Surrogate-model predictions

Task: estimate the estimated r²SCAN+rVV10 result for I4/mcm Zr2Si(211) on P6/mmm YSi2(10-11).
Answer: work of separation 2.58 J/m²

Q: What does estimated r²SCAN+rVV10 give for a dihafnium silicide (211) (I4/mcm)/erbium(0001) (P63/mmc) junction?
A: The work of separation is 2.89 J/m².

Q: What does estimated r²SCAN+rVV10 give for a SrNbO3(010) (Pnma)/thallium bismuth sulfide (01-12) (R-3m) junction (remark: this method failed a lab check: work of separation)?
A: The work of separation is 1.17 J/m².

Q: What does estimated r²SCAN+rVV10 give for a Mo2GaC(0001) (P63/mmc)/thulium(0001) (P63/mmc) junction?
A: The work of separation is 4 J/m².

Q: What does estimated r²SCAN+rVV10 give for a palladium monotelluride (10-10) (P63/mmc)/lanthanum phosphide (100) (Fm-3m) junction (remark: this method failed a lab check: work of separation)?
A: The work of separation is 0.86 J/m².

Q: What does estimated r²SCAN+rVV10 give for a Pd3Sn(111) (Pm-3m)/ScAl3C3(0001) (P63/mmc) junction (remark: this method failed a lab check: work of separation)?
A: The work of separation is 1.91 J/m².

Task: estimate the estimated r²SCAN+rVV10 result for a LaPt2(110) (Fd-3m)/Bi2Al4O9(100) (Pbam) junction (remark: this method failed a lab check: work of separation).
Answer: work of separation 1.74 J/m²

Task: estimate the estimated r²SCAN+rVV10 result for P-6m2 WN(0001) on Fm-3m Cs2TeBr6(111) (remark: this method failed a lab check: work of separation).
Answer: work of separation 0.97 J/m²